The numbers that follow are not calculations or measurements: all are machine-learned estimates of what the specified method would give. Some random noise has been added.

ML-HSE06 binding energy for interstitial H next to Ru at a site normally held by Ge in SiGe (remark: all defects neutral): about 2.1 eV.
For a single BiV defect in silicon after capturing interstitial W, we find the ML-HSE06 interstitial binding energy (relative to the existing neutral cluster and a distant neutral interstitial, positive if bound) to be about 3.3 eV.
Result for Pd(111) in contact with Mo2C(101) (ζ-Fe2N structure) across an interface containing a sheet density of 2.4e14 F atoms per cm² (remark: not checked against measurements), ML-r2SCAN level, relaxed film-substrate work of separation: 2.3 J/m².
With ML-r2SCAN, the relaxed interfacial work of separation for the Co(0001)/tetragonal zirconia-type HfO2(001) boundary decorated with 0.50 ML of N (remark: not checked against measurements) is 0.7 J/m2.
